Machine-learning estimates, not calculations

At the ML-HSE06 level, Al at a Zr site paired with a Zn atom occupying a Hf site in Hf0.5Zr0.5O2 in hafnia's polar orthorhombic form, with Hf and Zr in alternate (001) planes shows an energy released by the reaction Al_Zr(-1) + Zn_Hf(-4) → Al_Zr–Zn_Hf(-5) of -0.08 eV.
At the estimated HSE06 level, As on Si's site next to S on C's site in 4H-SiC shows a stabilization energy of the pair in As_Si(+1) + S_C(+1) → As_Si–S_C(+2) of -0.21 eV.
At the ML-HSE06 level, Lu on Hf's site next to interstitial vanadium (V, which isn't a vacancy) in monoclinic HfO2 (P21/c) shows an association energy for (Lu(Hf)-vanadium(i))^+ from Lu(Hf)^- + vanadium(i)^2+ (energy released on pairing) of 0.69 eV.
According to ML-HSE06, the Ca-on-Al substitution directly beside substitutional S on the O site in alpha-Al2O3 has a binding energy for Ca_Al(+1) + S_O(+2) → Ca_Al–S_O(+3) of 3.21 eV.
At the ML-HSE06 level, the F_i defect directly beside the Cl_O substitutional defect in c-In2O3 shows a binding energy for E_F pinned at the conduction band's bottom of 0.69 eV.
According to surrogate HSE06, the Be_i-O_i pair in cubic BN has a binding energy (positive if they attract) (Fermi level at the valence band's top) of 1.22 eV.
According to ML-estimated HSE06, a nearest-neighbor pair of interstitial N and a La_Ga substitution in wurtzite GaN has a fixed-charge binding energy for La_Ga(0) + N_i(0) → La_Ga–N_i(0) of 0.26 eV.
According to ML-estimated HSE06, a complex of an aluminum atom occupying a gallium site and copper on the gallium site in zinc-blende GaAs has a binding energy (positive if they attract) (Al_Ga(0) + Cu_Ga(0) → Al_Ga–Cu_Ga(0)) of 0 eV.
At the ML-estimated HSE06 level, Mg on Ga's site next to interstitial N in β-Ga2O3 (C2/m) shows a binding energy (positive if they attract) (Mg_Ga(-1) + N_i(0) → Mg_Ga–N_i(-1)) of 0.2 eV.